Predictions of a model fitted to DFT

Calculations on amorphous (SiO2)0.736(B2O3)0.149(ZrO2)0.115 with ML-r2SCAN (remark: a learned potential made the glass) yield a DC dielectric constant of 4.5.
Calculations on LuTa5C6 (lutetium tantalum carbide) [C2/m] with ML-r2SCAN yield a resistivity ρ at 300 K of 27 μΩ·cm.
With ML-r2SCAN, we obtain for crystalline ZrN on amorphous Al2O3 (remark: a learned potential made the glass; this method failed a lab check) a metal gate effective work function of 3.0 eV.
With ML-r2SCAN, we obtain for an amorphous SiO2/HfO2 stack with an oxide layer whose cations are 75% titanium and 25% indium (remark: a learned potential made the glass; this method failed a lab check; the HfO2 is largely crystalline) a threshold voltage shift of -0.09 V.
Calculations on Al(100)/ML α-In2Se3 (tetrahedral In down) with ML-r2SCAN+rVV10 yield an unrelaxed separation energy per unit area of 0.3 J m⁻².
Calculations on SrVO3 on Ga2AsP(001) with ML-r2SCAN yield an interfacial energy of -0.2 J m⁻².
With ML-r2SCAN, we obtain for the (10-10) surface plane of Sc-Cu-Ni compound ScCuNi [P63/mmc] a work function of 3.6 eV.
Calculations on MoSi2(110)/ML HfS2 with ML-r2SCAN+rVV10 with HSE06 band edges (remark: this method failed a lab check) yield an n-type SBH of 0.3 eV.
Calculations on BaAlGe (barium aluminum germanide) [R-3m] with ML-r2SCAN yield a shear modulus μ of 31 GPa.
With ML-r2SCAN, we obtain for Sc3InN4 (scandium indium nitride) [P42/m] an E_form of -1.5 eV atom⁻¹.
With ML-r2SCAN and r2SCAN+rVV10, we obtain for C13H10N4O4 [P-3] a static dielectric constant κ of 4.3.
With ML-r2SCAN+rVV10, we obtain for FrKCl2 (francium potassium chloride) [R-3m] a CBM effective mass of 0.4 m_0.